Estimates, from a fitted model

Columns: ML-estimated θ_D [K]; ML-estimated compression modulus [gigapascals]; ML-estimated volume per atom [Å³ per atom]; ML-estimated formation enthalpy per atom [eV/atom]; ML-estimated highest zone-centre phonon frequency [cm-1]
In₀.₀₅₀₅Al₀.₉₅₉₅Co₀.₄₉₅Ni₀.₄₉₅ 520 164 12.23 -0.57 384
Fe0.41Ni0.59Zr2 230 103 18.73 -0.30 212
TmIB₄ 440 111 13.31 -0.65 1006
Nd₂Cu₂YSe₂O₄ (#139) 310 93 16.27 -2.6 519
YP₂ 410 82 20.0 -1.2 414
GaNiLi₂O₄ 530 123 9.20 -1.9 666
Ge₀.₉₁Bi₁.₀₉Ru 240 112 19.90 -0.09 264
Pr₀.₉₈Bi₀.₀₄₀₅Sb₀.₇₆₉₅Te₁.₂₁ 220 60 30.1 -1.3 165
Co₃As 350 154 11.95 -0.14 305
HfGePt2 220 196 16.36 -0.9 201
Na₂SiSe₃ (#9) 200 23.5 26.2 -1.0 479
SnAu2 160 108 19.47 -0.12 161
TaRuSn 260 168 19.36 -0.24 229
Nb₄EuB 280 129 18.47 -0.20 458
LuB₂Rh₂C 330 219 11.85 -0.59 1213
P21/c AlC4S4Cs2Br2F4 150 10.1 24.2 -1.2 1448